However they are worded, all statements below give machine-learned estimates of the named method's results, not calculations or measurements. Some random noise has been added.

For As on Ge's site next to Cd on Ge's site in diamond-cubic Ge (Fd-3m), estimated HSE gives the binding energy of the complex (positive if bound) for neutral pair from neutral constituents as 1.3 eV.
Evaluating the binding energy for neutral defects (> 0 is attractive) for the platinum-cobalt pair ($\mathrm{Pt_{Ge}}$–$\mathrm{Co_{Ge}}$) in zinc-blende SiGe (an ordered alloy) with estimated HSE gives about 0.18 eV.
Estimated HSE puts the pair binding energy (neutral defects, energy released on pairing) for La on Si's site next to interstitial O in diamond cubic Si (Fd-3m) at 1.1 eV.
This section concerns Au (001) in contact with CaWO4 (001) across an interface containing S at 1/3 monolayer coverage (remark: not checked against measurements), whose work of separation in estimated r²SCAN is 0.1 J m⁻².
Our estimated r2SCAN+rVV10 estimate of the work of separation (relaxed separated slabs minus the joined interface, per unit area, with the impurity on its preferred side) for the Sb (0001)-on-KCl (001) interface carrying P impurities at 4.1e14 cm⁻² (remark: this method failed a lab check: a work of adhesion's change between two substrates) is 0.4 J m⁻².
The relaxed film-substrate work of separation for a layer of Nb (110) on a substrate of Ti2N (111) with 5.5e14 Cl atoms per square centimetre sandwiched between them (remark: this method has passed no lab check, and failed one on pairs that react), according to estimated r2SCAN+rVV10, is 0.74 J m⁻².
With exchange and correlation described by estimated HSE, the Eb for neutral pair from neutral constituents (> 0 is attractive) for the (As_{O}–Nb_{Sc}) defect complex in C-type O3Sc2 is 2.87 eV.
The estimated r²SCAN number for the relaxed work of adhesion of MoC (10-10) coated with Re (0001), with F at a dose of 1.2e15 cm^-2 at the boundary (remark: not checked against measurements) is 0.0 J m⁻².
We report the estimated r²SCAN work of separation after relaxation for the Ca (111)/B-terminated W2B (001) interface with O impurities at 9.7e14 cm⁻² (remark: not checked against measurements) as about 0.25 J m⁻².
For the Te-on-Si substitution at the interface of Si (111) with an overlayer of Mo3P (remark: an idealized interface), the minimum segregation energy (interface minus semiconductor interior, at the most favourable site) expected from estimated r²SCAN is -1.8 eV.
Estimated r²SCAN | the C interstitial at the interface between Sb (arsenic type) and Si (100) (remark: an idealized interface) | dopant segregation energy (positive if the dopant prefers the semiconductor interior to every interface site) | -1.0 eV
Estimated HSE | a cluster of one Be and one Te substituted next to a vacancy in germanium | total neutral-cluster binding energy | 3.1 eV
